None of the values below was calculated or measured; each is a machine-learned estimate of what the named method would yield. Some random noise has been added.

For the defect-pair binding energy for Ni substituting for Hf in the first coordination shell of an interstitial W atom in HfO2 (P21/c) (remark: all defects neutral), the surrogate HSE06 value is 8.8 eV.
For germanium containing the F interstitial and an extra Zr atom between lattice sites as nearest neighbours, the binding energy (cost of moving the two defects far apart, all species neutral) expected from surrogate HSE06 is about 1.8 eV.
With the surrogate r2SCAN+rVV10 functional, the work of separation (relaxed, with the impurity staying on whichever surface gives the lower energy) for Sb(0001)/Ta-ended ε-Fe2N-type Ta2N(10-11) with 8.5 B atoms per square nanometre between film and substrate (remark: this method has passed no lab check, and failed one on pairs that react) works out to 1.39 J/m².
Surrogate r2SCAN+rVV10 | VB(111) (CrB structure) covered first with Ti at 4.6 atoms per nm² and then with In(101) (remark: this method has passed no lab check, and failed one on pairs that react) | relaxed separation work | 2.62 J/m²
The surrogate HSE06 neutral-pair binding energy (positive when the pair is more stable than its separate neutral parts) for substitutional Cl on the O site as a nearest neighbour of one Te atom in place of a host O atom in MgO (Fm-3m) is 0.29 eV.
Surrogate r2SCAN | the interface between Nb(110) and tetragonal zirconia-type HfO2(101) containing O at 2/3 monolayer coverage (remark: not checked against measurements) | work of separation (relaxed, with the impurity staying on whichever surface gives the lower energy) | 1.20 J/m2
Checked the surrogate HSE06 binding energy (separated minus paired, all defects neutral) for an empty O lattice site as a nearest neighbour of one N atom in place of a host O atom in ZrSiO4 and got 3.1 eV.
